Surrogate-model predictions for materials that may not exist (not simulated directly).

When orthorhombic Mn₆AlGe in Pmmm is calculated with ML-r2SCAN meta-GGA, the resistivity times mean free path along worst axis is 22 ×10⁻¹⁶ Ω m².

We ran ML-r2SCAN shifted to the HSE06 gap on monoclinic Tl₂W₂O₉ in P2₁/c and found that its birefringence at 589 nm is 0.14.

We ran ML-r2SCAN meta-GGA on orthorhombic La₂RhSn₅ in Cmcm and found that its width of hyperbolic range is 0.00 eV.

We ran ML-r2SCAN meta-GGA on monoclinic Ag₂Mg₂TeO₆ in C2/m and found that its vibrational free energy (200 K) is 54 meV/atom.